Formula, Symmetry, Theory, Static dielectric constant
LaAgSe₂, "R3m, no. 160", ML-r²SCAN and HSE06, 14.0
L-Ta₃LiO₈, -, ML-r²SCAN, 29.2
CPO₃, "Cc, no. 9", ML-r²SCAN and r²SCAN+rVV10, 4.38
Cr₈TiP₄O₂₄, "R-3, no. 148", ML-r²SCAN+U and HSE06, 10.5
Rb5TlI6, C2/m, ML-r²SCAN and r²SCAN+rVV10, 6.45
Y₆Si₃N₁₀, "R-3c, no. 167", ML-r²SCAN, 26.7
ZrP2O6, R3, ML-r²SCAN and r²SCAN+rVV10, 7.0
Sn6GePbS8, R-3, ML-HSE, 51.4
Mo₂O₅P, "P-1, no. 2", ML-r²SCAN, 9.6
KPrCdS3, R3m, ML-HSEsol, 11.1
SbSeS₃O₁₃, "Cmm2, no. 35", ML-r²SCAN, 10.0
calcium fluoride phosphate, "P6₃/m, no. 176", ML-r²SCAN, 10.0
Cd₃ZnSi₄O₁₂, "P2₁, no. 4", ML-r²SCAN+rVV10 and HSE06, 7.7
GaScO₃, "P6₃/mmc, no. 194", ML-r²SCANh, 18.9
LiPdF5, C2/c, ML-r²SCAN+U and HSE06, 5.28
MoYN₃, "C2/c, no. 15", ML-r²SCAN, 16.8
VHfAlO₆, "C2/c, no. 15", ML-r²SCAN, 38.8
Sr₄BaO₅, "C2/m, no. 12", ML-r²SCAN, 21.1
Mg2ZnO3, Cc, ML-r²SCAN, 6.55
Li2CaSiTe4, I-42m, ML-r²SCAN, 13.1
HfCuNClF, R-3m, ML-r²SCAN and r²SCAN+rVV10, 11.6
Mg₂SrB₃₀C₆N₂₄, "P-3, no. 147", ML-r²SCAN, 7.8
Sn4O(AsO4)2, P21/c, ML-r²SCAN, 11.0
Hf₂Gd₃La₅Sb₂O₂₁, "C2/m, no. 12", ML-r²SCAN, 22.1
Be₂Yb₂O₅, "P2/c, no. 13", ML-r²SCAN, 14.3
CoAg₂SiSe₄, "I-4m2, no. 119", ML-r²SCAN+rVV10, 10.6
RuTeSe, "Fdd2, no. 43", ML-r²SCAN and r²SCAN+rVV10, 22.7
Mo₂GaNaO₈, "P2/c, no. 13", ML-r²SCAN, 13.3
potassium alanate, "Pnma, no. 62", ML-r²SCAN, 6.6
SnCrLiS₄, "Imma, no. 74", ML-r²SCAN and r²SCAN+rVV10, 11.0
WTiZnO₆, "R3, no. 146", ML-r²SCAN, 40.2
MgTa2Ni3O9, Cm, ML-r²SCAN, 15.8